Surrogate-model predictions

Fe (110) in contact with N-terminated Ti3AlN (001) | ML-r2SCAN+rVV10 (remark: this method has passed no lab check, and failed one on pairs that react) | work of separation (WoS): 3.67 J/m2
Fm-3m RbI(100) on C2/m Y2Si2O7(110) | ML-r2SCAN+rVV10 | work of interfacial separation: 0.38 J/m2
P-4m2 AlInAs2(100) [zincblende (110)] on Pnma LaInO3(001) | ML-r2SCAN+rVV10 | work of interfacial separation: 1.98 J/m2
NiSb (10-11) (P63/mmc)/HfRu (110) (Pm-3m) | ML-r2SCAN+rVV10 | work of interfacial separation: 3.12 J/m2
Tm (0001) (P63/mmc)/Nb4O5 (101) (P42/nmc) | ML-r2SCAN+rVV10 | work of interfacial separation: 3.41 J/m2
Fm-3m Cu(110) on Fm-3m Rb2TeCl6(111) | ML-r2SCAN+rVV10 (remark: this method failed a lab check: work of separation) | work of interfacial separation: 0.88 J/m2
W (100) (Im-3m)/CaZn2As2 (10-11) (P-3m1) | ML-r2SCAN+rVV10 (remark: this method failed a lab check: work of separation) | work of interfacial separation: 2.28 J/m2
TbAs (100) (Fm-3m)/NiB (010) (Cmcm) | ML-r2SCAN+rVV10 | work of interfacial separation: 1.81 J/m2